formula & symmetry & theory & result \\
\hline
Ag2Ga3Mg2NiZn3 & #156 & ML-r2SCAN & Poisson's ratio 0.349 \\
Cd5Li6Sb4Sn & #82 & ML-r2SCAN+rVV10 & net spin moment 0.000 Bohr magnetons per atom \\
FeNb2Si2 & #162 & ML-r2SCAN & real part of the dielectric constant at a wavelength of 633 nm 4.3 \\
La3Pt2Ge3 & Cmcm & ML-r2SCAN & solar absorptance α_s (opaque) 51.4 % \\
(100)-oriented Br3CaTl surface & #62 & ML-r2SCAN+rVV10 & tensile surface stress τ averaged over in-plane directions 0.25 N/m \\
MnRhTa2 & #123 & ML-r2SCAN & interband ε_2 at 5 eV 13.4 \\
Ba2S4Se4ThY2 & #62 & ML-r2SCAN+rVV10 & bulk-to-shear modulus ratio 1.84 \\
Al3Co3Si2Rh8 & R-3m & ML-r2SCAN & bulk modulus B 226 GPa \\